Predictions of a model fitted to DFT for real and hypothetical materials.

| Compound | Space group | Method | Predicted E_gap [eV] |
|---|---|---|---|
| Ta3TiS6 | Pmma, orthorhombic | ML-hybrid DFT (HSE06) | 0.00 |
| In3Al3Pu2 | P6/mmm, hexagonal | ML-hybrid DFT (HSE06) | 0.00 |
| CMo2Ir6 | P-6m2, hexagonal | ML-hybrid DFT (HSE06) | 0.00 |
| Ag4PaUNa4Te8 | I-42d, tetragonal | ML-hybrid DFT (HSE06) | 1.32 |
| Nb2SnO7 | Cm, monoclinic | ML-hybrid DFT (HSE06) | 3.67 |
| MgCdS2O8 | C2/m, monoclinic | ML-hybrid DFT (HSE06) | 5.98 |
| MgZnAs2 | C2/m | ML-hybrid DFT (HSE06) | 0.04 |
| Rb3GeBiTe15Ir6 | P-1 | ML-hybrid DFT (HSE06) | 0.74 |
| Cd3Tl3Np2PuSe3S9 | P-1, triclinic | ML-hybrid DFT (HSE06) | 0.97 |
| SrAg3As2 | C2/m | ML-hybrid DFT (HSE06) | 0.00 |
| Ga2InS4 | P1, triclinic | ML-G0W0 with spin-orbit coupling | 3.32 |
| Ca4HfTeSO12 | Pbcm | ML-hybrid DFT (HSE06) | 4.82 |
| Ga2BeSe4 | I-42m, tetragonal | ML-hybrid DFT (HSE06) | 2.40 |
| TiCd2Se4 | I-42m, tetragonal | ML-HSE06+D3 | 2.33 |
| Be3ZnSe4 | P63mc, hexagonal | ML-DD-r²SCANH with spin-orbit coupling | 4.16 |
| Mg5OSe2S2 | I-4m2, tetragonal | ML-hybrid DFT (HSE06) | 3.47 |